Properties predicted by machine learning

According to ML-r2SCAN+rVV10 with HSE06 band edges, the Ir(110)/MoSe₂ monolayer junction (remark: this method failed a lab check) has a Schottky barrier Φn of 0.89 eV.

According to ML-r2SCAN+rVV10 with HSE06 band edges, the ZrSiS/α-In₂Se₃ monolayer (octahedral In down) junction (remark: this method failed a lab check) has a Schottky barrier Φn of -0.18 eV.

According to ML-r2SCAN+rVV10 with HSE06 band edges, the Rh(100)/SnS monolayer junction (remark: this method failed a lab check) has a Schottky barrier Φn of 0.62 eV.

According to ML-r2SCAN+rVV10 with HSE06 band edges, the In(001)/WSSe monolayer (Se side down) junction (remark: this method failed a lab check) has a Schottky barrier Φn of 0.84 eV.

According to ML-r2SCAN+rVV10 with HSE06 band edges, the Td-MoTe₂/MoSSe monolayer (Se side down) junction (remark: this method failed a lab check) has a Schottky barrier Φn of 1.07 eV.

According to ML-r2SCAN+rVV10 with HSE06 band edges, the Ag(100)/ZrNCl monolayer junction (remark: this method failed a lab check) has a Schottky barrier Φn of 0.11 eV.

According to ML-r2SCAN+rVV10 with HSE06 band edges, the NbN(100)/antimonene monolayer junction (remark: this method failed a lab check) has a Schottky barrier Φn of 0.53 eV.

At the ML-r2SCAN+rVV10 with HSE06 band edges level, monolayer WSSe (S side down) on Ag(100) (remark: this method failed a lab check) shows a Schottky barrier Φn of 0.39 eV.

At the ML-r2SCAN+rVV10 with HSE06 band edges level, the Sb(0001)/BiOBr monolayer junction (remark: this method failed a lab check) shows a Schottky barrier Φn of -0.19 eV.

According to ML-r2SCAN+rVV10 with HSE06 band edges, the TiSe₂/MoS₂ monolayer junction (remark: this method failed a lab check) has a Schottky barrier Φn of 1.24 eV.

At the ML-r2SCAN+rVV10 with HSE06 band edges level, the Pb(111)/ZrS₃ monolayer junction (remark: this method failed a lab check) shows a Schottky barrier Φn of 0.06 eV.

According to ML-r2SCAN+rVV10 with HSE06 band edges, the Al(100)/SnS₂ monolayer junction (remark: this method failed a lab check) has a Schottky barrier Φn of 0.71 eV.

At the ML-r2SCAN+rVV10 with HSE06 band edges level, monolayer SnS2 on Cd(10-10) (remark: this method failed a lab check) shows a Schottky barrier Φn of 0.14 eV.

At the ML-r2SCAN+rVV10 with HSE06 band edges level, the HfSiS/SnS₂ monolayer junction (remark: this method failed a lab check) shows a Schottky barrier Φn of 0.25 eV.

At the ML-r2SCAN+rVV10 with HSE06 band edges level, the Co(10-10)/GeS monolayer junction (remark: this method failed a lab check) shows a Schottky barrier Φn of 0.84 eV.

According to ML-r2SCAN+rVV10 with HSE06 band edges, the VS₂/MoTe₂ monolayer junction (remark: this method failed a lab check) has a Schottky barrier Φn of 1.30 eV.

According to ML-r2SCAN+rVV10 with HSE06 band edges, the Fe(100)/MoTe₂ monolayer junction (remark: this method failed a lab check) has a Schottky barrier Φn of 0.48 eV.

According to ML-r2SCAN+rVV10 with HSE06 band edges, the TaS₂/TiS₃ monolayer junction (remark: this method failed a lab check) has a Schottky barrier Φn of 0.95 eV.

According to ML-r2SCAN+rVV10 with HSE06 band edges, the Zr(0001)/SnSe₂ monolayer junction (remark: this method failed a lab check) has a Schottky barrier Φn of 0.60 eV.

At the ML-r2SCAN+rVV10 with HSE06 band edges level, monolayer MoTe2 on Ga(010) (remark: this method failed a lab check) shows a Schottky barrier Φn of 0.55 eV.

According to ML-r2SCAN+rVV10 with HSE06 band edges, the Ru(0001)/HfS₂ monolayer junction (remark: this method failed a lab check) has a Schottky barrier Φn of 0.41 eV.

According to ML-r2SCAN+rVV10 with HSE06 band edges, the Ti(0001)/GaS monolayer junction (remark: this method failed a lab check) has a Schottky barrier Φn of 1.72 eV.

At the ML-r2SCAN+rVV10 with HSE06 band edges level, monolayer WSi2N4 on Td-WTe2 (remark: this method failed a lab check) shows a Schottky barrier Φn of 1.58 eV.

At the ML-r2SCAN+rVV10 with HSE06 band edges level, the Pt₃Sn(111)/Bi₂Se₃ monolayer junction (remark: this method failed a lab check) shows a Schottky barrier Φn of -0.54 eV.